Machine-learning estimates, not calculations

With estimated HSE06, we obtain for the -1 state of La(Zn) diffusing via V(Zn) in zinc-blende ZnSe a hopping barrier for long-range diffusion of 1.85 eV.
With estimated r2SCAN, we obtain for Sb migration by the interstitial mechanism in GeO2 (space group P42/mnm) (rutile, charge +3) a migration barrier of 1.93 eV.
With ML-predicted r2SCAN, we obtain for Sb atom at an interstitial site [+3] in zircon, ZrSiO4 a migration barrier of 1.63 eV.
With estimated HSE06, we obtain for vacancy-mediated niobium diffusion in GaAs (space group F-43m) (zinc-blende, on Ga's site, paired with a vacancy of Ga, charge -1) a long-range migration barrier of 2.08 eV.
With estimated HSE06, we obtain for Cd interstitial, q = +2 in La2O3 (space group P-3m1) (hexagonal) a rate-limiting migration barrier of 0.66 eV.
With ML-predicted r2SCAN, we obtain for Sc migration by the vacancy mechanism in W (space group Im-3m) (bcc, on W's site, paired with a vacancy of W) a migration barrier of 1.94 eV.
With ML-HSE06, we obtain for migration of interstitial Cr in LaAlO3 (space group R-3c) (rhombohedral, charge +1) a rate-limiting migration barrier of 1.51 eV.
With ML-HSE06, we obtain for diffusing Fe interstitials in the +1 charge state in zinc-blende ZnTe an energy barrier for diffusion (excluding formation) of 0.31 eV.
With surrogate HSE06, we obtain for Mn_i in the +1 charge state in CdTe (zinc-blende) an energy barrier for diffusion (excluding formation) of 0.51 eV.
With surrogate r2SCAN, we obtain for Zr(i) [+4] in Si (diamond-cubic) a diffusion barrier of 1.61 eV.
With ML-predicted HSE06, we obtain for O-site Si with an adjacent O vacancy in charge state 0 in LiTaO3 (space group R3c) (rhombohedral) a migration barrier of 2.72 eV.
Calculations on migration of interstitial Al in Cu2O (space group Pn-3m) (cuprite, charge +3) with ML-estimated HSE06 yield a hopping barrier for long-range diffusion of 0.69 eV.
Calculations on migration of interstitial Fe in SiGe (space group F-43m) (ordered zinc-blende, charge +3) with estimated HSE06 yield a migration energy of 0.98 eV.
With ML-estimated r2SCAN, we obtain for the +1 state of Fe interstitial in HfO2 (polar orthorhombic) an activation energy for migration of 2.15 eV.
With ML-r2SCAN, we obtain for Se_N + V_N complex carrying total charge 0 in β-Si3N4 a rate-limiting migration barrier of 5.2 eV.
Calculations on substitutional Ag on the Rh sublattice diffusing with a Rh vacancy in Rh (space group Fm-3m) (fcc) with ML-estimated r2SCAN yield a migration barrier of 1.86 eV.
Calculations on Mn interstitial, q = +1 in β-Ga2O3 with ML-predicted HSE06 yield a migration barrier of 0.31 eV.
Calculations on substitutional Zn on the Si sublattice diffusing with a Si vacancy carrying total charge +2 in SiC (4H) with ML-r2SCAN yield a diffusion barrier of 4.13 eV.
With estimated r2SCAN, we obtain for P_O + V_O complex carrying total charge -1 in SiO2 (space group P3221) (α-quartz) an energy barrier for diffusion (excluding formation) of 4.73 eV.
With surrogate r2SCAN, we obtain for Cr migration by the interstitial mechanism in HfZrO4 (space group Pc) (ordered ferroelectric, charge +6) a kinetic barrier to long-range diffusion of 2.36 eV.
Calculations on vacancy-mediated Lu_Ni (V_Ni partner) in Ni (space group Fm-3m) (fcc) with ML-r2SCAN yield an energy barrier for diffusion (excluding formation) of 1.52 eV.
With ML-predicted r2SCAN, we obtain for interstitially diffusing As with charge -1 in Sc2O3 (space group Ia-3) (bixbyite) a rate-limiting migration barrier of 1.17 eV.
Calculations on interstitial S atoms [-2] in C (diamond-cubic) with surrogate r2SCAN yield a migration barrier of 3.98 eV.